Learned estimates of DFT results (not calculations):

InxAl1−xP (x = 0.0625)/Zn0.75Mg0.25S0.375Se0.5625Te0.0625 heterostructure on InP(110)
functional: ML-HSE06+SOC
remark: this method failed a lab check
valence band offset ΔEv (positive if lower in the second layer): 0.4 eV

tetragonal magnesium bismuthate [P42/nbc, no. 133]
functional: ML-r²SCAN+U+rVV10
predicted bandgap: 0.1 eV

orthorhombic Sc2ZrPt3 [Cmmm, no. 65]
functional: ML-r2SCAN meta-GGA
incompressibility: 154 GPa

Rh3Si on top of amorphous alumina
functional: ML-r2SCAN meta-GGA
remark: a learned potential made the glass
work of separation W_sep without relaxation: 1.2 J/m2

Be3Hf on top of amorphous zirconia, with 4.5 O/nm² at the interface
functional: ML-r2SCAN meta-GGA
remark: a learned potential made the glass; this method failed a lab check
eWF: 3.6 eV

non-crystalline Si0.75Ti0.14Al0.11O1.274N0.448
functional: ML-r2SCAN meta-GGA
remark: a learned potential made the glass
formation energy: -2.4 eV atom⁻¹

monoclinic Ta5C3 [Cm, no. 8], (101) facet
functional: ML-r2SCAN meta-GGA
surface energy: 2.7 J/m2

PtTi2O6 [Pnc2]
functional: ML-r²SCANh
high-frequency dielectric constant ε∞: 6.9

hexagonal Gd3CuSiS7 [P63, no. 173], (10-10) facet
functional: ML-r2SCAN meta-GGA
IP: 5.7 eV

hexagonal zinc oxide (10-10)/cubic boron phosphide (110) interface
functional: ML-r²SCAN+rVV10
remark: this method failed a lab check
work per unit area to separate the interface into two free surfaces: 1.8 J/m2

TiNb on amorphous SiO2
functional: ML-r2SCAN meta-GGA
remark: a learned potential made the glass
work of separation W_sep without relaxation: 3.1 J/m2

monoclinic Zn3TiVN5 [P21, no. 4], (101) facet
functional: ML-r2SCAN meta-GGA
IP: 5.3 eV

rhombohedral Mg2Al2ZnGa6Sb10 [R-3, no. 148]
functional: ML-r2SCAN meta-GGA
r2SCAN high-frequency relative permittivity: 14

ScTi4N3 [P63/mmc], (20-21) surface
functional: ML-r2SCAN meta-GGA
surface energy: 2.1 J/m2

Ba2Sr4Cu6Ni3 [C2]
functional: ML-r²SCAN+rVV10
formation energy: 0.0 eV atom⁻¹

trigonal Y2Ti3O9 [P-3c1, no. 165], (01-13) facet
functional: ML-r2SCAN meta-GGA
surface energy: 1.1 J/m2

Co2HfSnO6 [I4122], at 300 K
functional: ML-r²SCAN+U
kL (no isotope scattering): 6 W/m-K

monoclinic Pd5B2(100) contact on cubic SnF3(100)
functional: ML-r²SCAN+rVV10 with HSE06 band edges
remark: this method failed a lab check
Schottky barrier Φn: 1.3 eV

IrV on top of amorphous zirconia, with 4.5 O/nm² at the interface
functional: ML-r2SCAN meta-GGA
remark: a learned potential made the glass; this method failed a lab check
eWF: 4.5 eV

rhombohedral VTiF6 [R-3, no. 148], (01-12) facet, from the bulk band edges
functional: ML-HSE06 hybrid DFT
IP: 6.0 eV

InP0.625Sb0.375/ZnTe on InAs(001)
functional: ML-HSE06+SOC
remark: this method failed a lab check
valence band offset ΔEv (positive if lower in the second layer): 0.3 eV

hexagonal In2SiO5 [P63/m, no. 176], (0001) facet
functional: ML-r2SCAN meta-GGA
IP: 6.8 eV

orthorhombic ZrSnSeS3 [Cmc21, no. 36], at 300 K
functional: ML-r²SCAN+rVV10
kL (no isotope scattering): 5 W/m-K

ZnS1−xTex (x = 0.875)/CdSe1−xTex (x = 0.3125) heterostructure on MgSe0.1875Te0.8125(110)
functional: ML-HSE06+SOC
remark: this method failed a lab check
valence band offset ΔEv (positive if lower in the second layer): 0.4 eV

orthorhombic copper cadmium germanium sulfide [Pmn21, no. 31]
functional: ML-HSE06 hybrid DFT
high-frequency dielectric constant ε∞: 6.5

tetragonal BaBeAg2Pb4S8 [I-4, no. 82]
functional: ML-r2SCAN meta-GGA
r2SCAN high-frequency relative permittivity: 10

orthorhombic Rb2Li14Pb3O14 [Immm, no. 71], lead-site bismuth, in the growth that favours it most
functional: ML-r²SCAN with HSE06 band edges
remark: further charges may be stable
formation energy (EF = Eg/2): 0.2 eV

non-crystalline Si22Ga3Te75
functional: ML-r²SCAN+rVV10
remark: a learned potential made the glass
elastic modulus: 17 GPa

VN on GaAs(001)
functional: ML-r2SCAN meta-GGA
interfacial energy per unit area (γ_int): 0.9 J/m2

non-crystalline 56.1TiO2–23In2O3–20.9La2O3 (mol%)
functional: ML-r2SCAN meta-GGA
remark: a learned potential made the glass
static relative permittivity: 22

triclinic Ca2U3O4Cl14 [P-1, no. 2]
functional: ML-r²SCAN+rVV10
predicted bandgap: 1.7 eV

trigonal ordered ZnTe0.5Se0.5 [P3m1, no. 156], zinc-site aluminum
functional: ML-HSE06 hybrid DFT
remark: further charges may be stable
(1+/0) charge transition level above the VBM: 1.5 eV